Rough figures, taken from calculations and perturbed at random

According to approximate r²SCAN, Cl interstitial migration in bulk 2H-MoS₂ (-1 charge state) (remark: r2SCAN's barrier changed by -0.26 eV from the smaller supercell to the larger, so it may not be converged in the cell's size) has a (0 0 1) in-plane migration barrier of 1.24 eV.
According to approximate HSE06, the C_N–v_Al center in AlN (remark: C_N–v_Al(+3) can rearrange into a lower defect; C_N–v_Al(+3) may not be converged; C_N–v_Al can rearrange into a lower defect; v_Al can rearrange into a lower defect) has a binding energy (C_N⁺ + v_Al⁺ + h⁺ ⇌ (C_N-v_Al)³⁺, energy released on pairing) of 6.36 eV.
At the approximate HSE06 level, the Ge_La–v_O center in hexagonal La₂O₃ (P-3m1, trigonal) shows a binding energy (Ge_La⁻ + v_O²⁺ ⇌ (Ge_La-v_O)⁺, energy released on pairing) of 0.88 eV.
At the approximate r²SCAN level, Zn interstitial migration in zincblende BN (+2 charge state) shows a three-dimensional migration energy of 1.66 eV.
At the approximate HSE06 level, the N_O–v_O center in zircon-type HfSiO₄ (remark: the host may rearrange around N_O–v_O(+7); N_O–v_O(+7) may not be converged; N_O(+5) may not be converged; the host may rearrange around N_O(+5)) shows a binding energy (N_O⁵⁺ + v_O²⁺ ⇌ (N_O-v_O)⁷⁺, energy released on pairing) of -1.72 eV.
According to approximate HSE06, the Si_B–v_B center in cubic BAs has a binding energy (Si_B⁺ + v_B²⁻ ⇌ (Si_B-v_B)⁻, energy released on pairing) of 1.2 eV.
At the approximate r²SCAN level, F migration by the interstitial mechanism in SnO2 (P42/mnm) (rutile, charge -1) shows a migration energy barrier along the [0 0 1] direction of 0.08 eV.
At the approximate HSE06 level, the Si_Al–Si_Al center in rhombohedral AlLaO₃ shows a binding energy (neutral defects, energy released on pairing) of -0.22 eV.
According to approximate HSE06, the O_P–v_In center in InP (remark: O_P–v_In can rearrange into a lower defect) has a charge-state transition level (2−/−) referenced to the VBM of 0.9 eV.
According to approximate HSE06, the Si_Al–v_Al center in theta-Al₂O₃ (remark: v_Al(-3) may not be converged) has a binding energy (Fermi level in the middle of the gap, energy released on pairing) of 1.51 eV.
At the approximate HSE06 level, vanadium interstitial migration in diamond-cubic C (neutral, unpaired electrons: 1) shows a three-dimensional migration energy of 1.71 eV.
According to approximate HSE06, the Al_Ge–N_O center in rutile GeO₂ (P4₂/mnm, tetragonal) (remark: Al_Ge–N_O(+3) has rearranged away from the named sites) has a charge-state transition level (−/3+) referenced to the VBM of 1.01 eV.